crystal & space group & case & theory & formation energy [eV] \\
\hline
Mg2Fe3Ni4Pd3 & R-3m & neutral Fe vacancy, Fe-rich & ML-r2SCAN & 1.30 \\
Ga$_8$Sb$_7$N & F$\bar{4}$3m, cubic & neutral vacancy on the N sublattice, at the N-rich extreme & ML-r2SCAN & 1.12 \\
C$_4$H$_4$Br$_2$O$_2$ & Pbca, orthorhombic & neutral vacancy on the O sublattice, at the O-rich extreme & ML-r2SCAN & 2.28 \\
Bi$_6$O$_8$Se & R$\bar{3}$, rhombohedral & neutral vacancy on the Se sublattice, at the Se-rich extreme & ML-r2SCAN & 2.80 \\
InGeSiP & Pmm2, orthorhombic & neutral vacancy on the Si sublattice, at the Si-rich extreme & ML-r²SCAN+rVV10 & 2.42 \\
Fe$_2$WSi & P4$_2$/mmc, tetragonal & neutral vacancy on the Fe sublattice, at the Fe-rich extreme & ML-r2SCAN & 1.44 \\
Sb2Ge2S5 & P-3m1 & neutral S vacancy, S-rich & ML-HSE06+D3 & 1.13 \\
Ba$_2$HfTiS$_6$ & R$\bar{3}$m, rhombohedral & neutral vacancy on the Ti sublattice, at the Ti-rich extreme & ML-r2SCAN & 6.52 \\
Hg$_2$Ir$_3$O$_8$ & C2/m, monoclinic & neutral vacancy on the O sublattice, at the O-rich extreme & ML-r2SCAN & 2.35 \\
SrTa$_3$Nb$_3$O$_{16}$ & C2/m, monoclinic & neutral vacancy on the Sr sublattice, at the Sr-rich extreme & ML-r2SCAN & 10.51 \\
BaZn$_2$Mg$_9$ & P6/mmm, hexagonal & neutral vacancy on the Zn sublattice, at the Zn-rich extreme & ML-r2SCAN & 0.84 \\
CaCu5-type ThNi$_5$ & - & neutral vacancy on the Ni sublattice, at the Ni-rich extreme & ML-r2SCAN & 1.18 \\
MgMoO$_4$ & I$\bar{4}$3m, cubic & neutral vacancy on the Mo sublattice, at the Mo-rich extreme & ML-r2SCAN & 12.37 \\
Al4P4Se13 & Pc & neutral Se vacancy, Se-rich & ML-r²SCAN+rVV10 & 0.94 \\
Y$_4$ON$_3$ & R$\bar{3}$m, rhombohedral & neutral vacancy on the O sublattice, at the O-rich extreme & ML-r2SCAN & 6.39 \\
ordered ZnSe$_{0.5}$S$_{0.5}$ & P3m1, trigonal & neutral vacancy on the S sublattice, at the S-rich extreme & ML-r2SCAN & 4.02 \\
ZnSb$_{10}$O$_{16}$ & Cm, monoclinic & neutral vacancy on the O sublattice, at the O-rich extreme & ML-r2SCAN & 2.96 \\
Zr3Au4Sn4 & P-43m & neutral Au vacancy, Au-rich & ML-r2SCAN & 1.88 \\
BeZnCuIr & I$\bar{4}$m2, tetragonal & neutral vacancy on the Cu sublattice, at the Cu-rich extreme & ML-r2SCAN & 0.84 \\
Mg3Bi2Te6 & R-3m & neutral Te vacancy, Te-rich & ML-r²SCAN+rVV10 & 1.89 \\
BaZn$_6$Si$_3$Te$_{12}$S$_2$ & I$\bar{4}$, tetragonal & neutral vacancy on the Zn sublattice, at the Zn-rich extreme & ML-r2SCAN & 1.98 \\
PtMoTe$_4$ & P$\bar{1}$, triclinic & neutral vacancy on the Te sublattice, at the Te-rich extreme & ML-r2SCAN & 1.92 \\
Ba$_3$LaAl$_2$Ta$_2$O$_{12}$ & P$\bar{4}$m2, tetragonal & neutral vacancy on the O sublattice, at the O-rich extreme & ML-r2SCAN & 6.55 \\
Ir$_3$Si$_4$ & Pnma, orthorhombic & neutral vacancy on the Ir sublattice, at the Ir-rich extreme & ML-r2SCAN & 2.85 \\
Mg$_2$Al$_2$AgZn$_5$ & P4/mbm, tetragonal & neutral vacancy on the Mg sublattice, at the Mg-rich extreme & ML-r2SCAN & 0.78 \\
SrAl$_4$O$_7$ & Pmn2$_1$, orthorhombic & neutral vacancy on the O sublattice, at the O-rich extreme & ML-r2SCAN & 6.10 \\
Na$_2$Ag$_5$CuO$_8$ & P$\bar{4}$m2, tetragonal & neutral vacancy on the O sublattice, at the O-rich extreme & ML-r2SCAN & 0.50 \\
Hf3C2 & R-3m & neutral C vacancy, C-rich & ML-r2SCAN & 2.79 \\
Ba$_4$As$_2$S & I4/mmm, tetragonal & neutral vacancy on the S sublattice, at the S-rich extreme & ML-r²SCAN+rVV10 & 4.88 \\
Ag$_2$HgSiS$_4$ & P$\bar{4}$2m, tetragonal & neutral vacancy on the Ag sublattice, at the Ag-rich extreme & ML-r2SCAN & 0.59 \\
Ti4VSn & C2/m & neutral Sn vacancy, Sn-rich & ML-r2SCAN & 3.38 \\
BiInTe$_2$ & R$\bar{3}$m, rhombohedral & neutral vacancy on the In sublattice, at the In-rich extreme & ML-r²SCAN+rVV10 & 0.17 \\